Machine-learning estimates, not calculations

{"compound": "YCo5(0001) (P6/mmm) on PtCoO2(0001) (R-3m)", "method": "ML-estimated r²SCAN+rVV10", "ideal work of separation [J/m²]": 5.98}
{"compound": "PtSn2(111) (Fm-3m) on YP(100) (Fm-3m)", "method": "ML-estimated r²SCAN+rVV10", "ideal work of separation [J/m²]": 0.97}
{"compound": "P6/mmm CoSn(0001) on Pnma TiB(001)", "method": "ML-estimated r²SCAN+rVV10", "ideal work of separation [J/m²]": 4.51}
{"compound": "Pm-3m ScRh3(100) on Fm-3m LaMg3(100)", "method": "ML-estimated r²SCAN+rVV10", "ideal work of separation [J/m²]": 3.7}
{"compound": "TiRe(100) (Pm-3m) on YSb(100) (Fm-3m)", "method": "ML-estimated r²SCAN+rVV10", "ideal work of separation [J/m²]": 3.58}
{"compound": "TiSi(001) (Pnma) on LuMg(100) (Pm-3m)", "method": "ML-estimated r²SCAN+rVV10", "ideal work of separation [J/m²]": 2.72}
{"compound": "La(111) on ZrO2(001) (tetragonal zirconia structure)", "method": "ML-estimated r²SCAN+rVV10", "remark": "this method failed a lab check: a work of adhesion's change between two substrates", "ideal work of separation [J/m²]": 1.8}
{"compound": "BiOBr(001) (P4/nmm) on MgMoO4(110) (C2/m)", "method": "ML-estimated r²SCAN+rVV10", "ideal work of separation [J/m²]": 0.23}